Estimates for ideal, clean interfaces

film of GaSb (100) (F$\bar{4}$3m) on GeTe (110) (Fm$\bar{3}$m) by ML-r2SCAN+rVV10 -> work of separation (WoS) 0.54 J/m2
film of SrS$_{2}$ (112) (I4/mcm) on BeTe (100) (F$\bar{4}$3m) by ML-r2SCAN+rVV10 -> work of separation (WoS) 1.08 J/m2
film of RuO$_{2}$ (110) (P4$_{2}$/mnm) on Mo$_{3}$Ga (100) (Pm$\bar{3}$n) by ML-r2SCAN+rVV10 -> work of separation (WoS) 3.67 J/m2
film of YCuS$_{2}$ (100) (Pnma) on ScAuSn (100) (F$\bar{4}$3m) by ML-r2SCAN+rVV10 -> work of separation (WoS) 0.95 J/m2
film of PdSb$_{2}$ (100) (Pa$\bar{3}$) on PrH$_{2}$ (111) (Fm$\bar{3}$m) by ML-r2SCAN+rVV10 -> work of separation (WoS) 1.34 J/m2
film of IrO$_{2}$ (110) (P4$_{2}$/mnm) on ScNiSb (100) (F$\bar{4}$3m) by ML-r2SCAN+rVV10 (remark: this method failed a lab check: work of separation) -> work of separation (WoS) 3.04 J/m2
film of AlInP$_{2}$ (100) (P$\bar{4}$m2) [zincblende (110)] on Nb$_{2}$Se$_{9}$ (001) (P$\bar{1}$) by ML-r2SCAN+rVV10 -> work of separation (WoS) 0.46 J/m2
film of Ge$_{2}$As$_{2}$Te$_{5}$ (0001) (P$\bar{3}$m1) on PtS$_{2}$ (0001) (P$\bar{3}$m1) by ML-r2SCAN+rVV10 -> work of separation (WoS) 0.3 J/m2
P6/mmm YGa2(0001) on Ibam V6Si5(011) by ML-r2SCAN+rVV10 -> work of separation (WoS) 2.59 J/m2
film of WN (0001) (P$\bar{6}$m2) on Ta$_{2}$N (0001) (P$\bar{3}$1m) by ML-r2SCAN+rVV10 -> work of separation (WoS) 6.76 J/m2
Im-3m Na(100) on Pn-3m SiC2N4(100) by ML-r2SCAN+rVV10 (remark: this method failed a lab check: work of separation) -> work of separation (WoS) 0.95 J/m2
film of MoN (10$\bar{1}$1) (P6$_{3}$mc) on InTe (111) (Fm$\bar{3}$m) by ML-r2SCAN+rVV10 -> work of separation (WoS) 1.66 J/m2